{"formula": "monolayer h-BN on TiS2", "xc": "ML-r2SCAN+rVV10 with HSE06 band edges", "remark": "this method failed a lab check", "electron Schottky barrier [eV]": 3.99}
{"formula": "orthorhombic ZnGeN2 (100)", "sg": "Pna2_1", "xc": "an ML model of the study of adsorption in HSE06+D4 (starting from r2SCAN's structures)", "S* adsorption energy ΔE_ads (hybrid DFT, HSE06+D4) [eV]": -0.39}
{"formula": "monoclinic Ga2CoNiO5", "sg": "P2/m", "xc": "ML-r2SCAN+U", "predicted bandgap [eV]": 1.97}
{"formula": "orthorhombic Ca2InN (001)", "sg": "Cmcm", "xc": "ML-r2SCAN", "vacuum work function [eV]": 3.13}
{"formula": "orthorhombic SnGeSi2 (100)", "sg": "Pna2_1", "xc": "ML-r2SCAN", "surface formation energy [J/m2]": 1.04}
{"formula": "rhombohedral KYSe2 (10-14)", "sg": "R-3m", "xc": "ML-r2SCAN", "ionization energy [eV]": 4.94}
{"formula": "Cd2TeS", "sg": "R3m", "case": "temperature: 300", "xc": "ML-r2SCAN", "r2SCAN-BTE orientationally averaged lattice thermal conductivity at room temperature in the isotopically pure limit [W/(m·K)]": 4.1}
{"formula": "tetragonal Ti2Pt2InBi", "sg": "I-42d", "xc": "ML-r2SCAN", "remark": "without LO-TO splitting", "ω_max(Γ) [cm^-1]": 244}
{"formula": "MgAl2TeSe3", "sg": "R3m", "case": "at 300 K", "xc": "ML-r2SCAN+rVV10", "isotopically pure κph [W/(m·K)]": 10.5}
{"formula": "amorphous Si41Hf38Y21 oxynitride with 24% N", "xc": "ML-r2SCAN+rVV10", "remark": "a learned potential made the glass", "density ρ [g/cc]": 5.95}
{"formula": "orthorhombic Rb6I5Cl", "sg": "Amm2", "xc": "ML-HSE06", "predicted bandgap [eV]": 4.84}
{"formula": "amorphous C34Si43N23 at 2.903 g/cm³", "xc": "ML-r2SCAN+rVV10", "remark": "a learned potential made the glass", "Young's modulus (Y) [GPa]": 278}
{"formula": "graphite/single-layer phosphorene contact", "xc": "ML-r2SCAN+rVV10 with HSE06 band edges", "remark": "this method failed a lab check", "electron Schottky barrier [eV]": 0.74}
{"formula": "trigonal LaCuZnAs2", "sg": "P3m1", "case": "O substituting for As (OAs)", "xc": "ML-HSE06", "remark": "further charges may be stable", "(0/−) charge transition level above the VBM [eV]": 0.31}
{"formula": "tetragonal NbO2F", "sg": "P4_2/m", "case": "neutral missing O atom (VO), O-rich", "xc": "ML-r2SCAN", "defect formation enthalpy ΔHf [eV]": 5.03}
{"formula": "Ba8Ta3Mn4SnO24", "sg": "Fm-3m", "xc": "ML-HSE06", "predicted bandgap [eV]": 0.40}
{"formula": "spinel-type MgAl2O4(001) with a Nb(110) overlayer", "xc": "ML-r2SCAN+rVV10 with HSE06 band edges", "electron Schottky barrier [eV]": 2.55}
{"formula": "trigonal MgCd5As2Cl6", "sg": "P-3m1", "xc": "ML-r2SCAN+rVV10", "effective mass of holes [m0]": 3.8}
{"formula": "cubic Ni2SiS4 (111)", "sg": "Fd-3m", "xc": "ML-r2SCAN+U+rVV10", "surface formation energy [J/m2]": 0.98}
{"formula": "orthorhombic CrRh2Ir (100)", "sg": "Ama2", "xc": "ML-r2SCAN", "vacuum work function [eV]": 4.92}
{"formula": "hexagonal KNbMo2Se6", "sg": "P-62m", "case": "neutral missing Se atom (VSe), Se-rich", "xc": "ML-r2SCAN", "defect formation enthalpy ΔHf [eV]": 3.13}
{"formula": "ZrV2Mn3", "sg": "P4/mmm", "xc": "ML-r2SCAN", "modulus of elasticity in shear [GPa]": 58}
{"formula": "monoclinic Zn5SnAu9 (001)", "sg": "Pm", "xc": "ML-r2SCAN", "surface formation energy [J/m2]": 0.69}
{"formula": "orthorhombic BaAlO(BO3)", "sg": "Ccc2", "case": "Al-on-B antisite defect (AlB)", "xc": "ML-HSE06", "remark": "further charges may be stable", "(0/−) charge transition level above the VBM [eV]": 6.13}
{"formula": "tetragonal Pa2Nb3PbS9", "sg": "I-42m", "xc": "ML-r2SCAN", "bulk modulus B0 [GPa]": 87}
{"formula": "Mg21SiHg28Te22", "sg": "Pnma", "xc": "ML-HSE06", "predicted bandgap [eV]": 0.37}
{"formula": "InAs/In0.1875Al0.8125As0.5625Sb0.4375 heterostructure, (001) orientation, at the in-plane lattice constant of InAs", "xc": "ML-HSE06 + spin-orbit coupling", "remark": "this method failed a lab check", "electron barrier from InAs into In0.1875Al0.8125As0.5625Sb0.4375 [eV]": 1.16}
{"formula": "Al7In2Ga7As16", "sg": "P21/c", "case": "Sn on As's site", "xc": "ML-HSE06", "remark": "further charges may be stable", "(0/−) charge transition level above the VBM [eV]": 0.33}
{"formula": "monoclinic Sn(BF4)2 (20-1)", "sg": "C2/m", "xc": "ML-r2SCAN+rVV10", "ionization energy [eV]": 8.77}
{"formula": "cubic Y4GaTe3", "sg": "Pm-3m", "xc": "ML-r2SCAN+rVV10", "bulk modulus B0 [GPa]": 65}
{"formula": "RbSmS2(10-11) (R-3m) on top of InSb(110) (F-43m)", "xc": "ML-r2SCAN+rVV10", "remark": "this method failed a lab check", "W_sep [J/m2]": 0.38}
{"formula": "monoclinic AgVNO5", "sg": "P2_1/m", "xc": "ML-r2SCAN+U", "predicted bandgap [eV]": 0.84}